Surrogate-model predictions

## bixbyite In2O3 (space group Ia-3), substitutional Fe on the In site paired with the In_i defect at nearest-neighbour distance
ML-HSE06 results
binding energy with pair and constituents neutral: 2.62 eV

## zinc-blende SiGe, Be occupying one Ge site paired with Sb substituting for Si at nearest-neighbour distance, an ordered alloy
ML-predicted HSE06 results
neutral-state association energy: 2.11 eV